W(110) bonded to KCl(110) / ML-r2SCAN+rVV10 with HSE06 band edges / n-type barrier height 2.1 eV
a-ZrO2/crystalline Zr3WN4 interface, with 7 O/nm² at the interface / ML-r2SCAN meta-GGA (remark: a learned potential made the glass; this method failed a lab check) / WF_eff 4.3 eV
Ti2BaSi2 (P4/mbm) / ML-r2SCAN meta-GGA / ħω_p 1.9 eV
junction between AlAs0.0625P0.0625Sb0.875 and Hg0.25Mg0.75Se on a (110) Hg0.25Mg0.75Se substrate / ML-HSE06 with spin–orbit coupling (remark: this method failed a lab check) / conduction band discontinuity ΔEc (positive if higher in the second layer) -0.8 eV
ordered Si0.5Ge0.5Se2 (Aem2) / ML-HSE06+D3 / E_f -0.4 eV/atom
glassy Ge-N-Te (43 at.% N and 13 at.% Te, balance Ge) / ML-r2SCAN meta-GGA (remark: a learned potential made the glass) / static dielectric constant ε0 16
YZn2Ge2 (Cmcm), (111) surface / ML-r2SCAN meta-GGA / vacuum work function 4.0 eV
ruthenium disulphide (C2/c), (110) surface plane, from the bulk band edges / ML-r2SCAN meta-GGA / ionization potential (IP) 5.5 eV
amorphous Ge74Si14Zn12 oxide / ML-r2SCAN+rVV10 (remark: a learned potential made the glass) / mass per unit volume 3.7 g/cm^3
NiF2(100) [P42/mnm] on top of SiO2(01-11) [P3221] / ML-r2SCAN+rVV10 with HSE06 band edges / valence band discontinuity ΔEv (positive if higher in the film) 0.4 eV
amorphous Sb44Se50Te6 / ML-r2SCAN with HSE06's shift (remark: a learned potential made the glass; this method failed a lab check) / predicted Tauc gap energy ET 1.1 eV
Mg2Te2O7 (Cm), (100) surface / ML-r2SCAN+U / ionization potential (IP) 7.2 eV
Zr3RuAl5 (R-3m) / ML-r2SCAN meta-GGA / predicted bandgap 0.0 eV
RbPO2(SeO4)·3H2O (P21) / ML-r2SCAN meta-GGA / effective mass of a hole (m*h) 27 m0
glassy In41.6O50.2N8.2 / ML-r2SCAN+rVV10 (remark: a learned potential made the glass) / mass per unit volume 6.9 g/cm^3
RbLiZrS3 (Amm2) / ML-r2SCAN meta-GGA / bulk modulus 36 GPa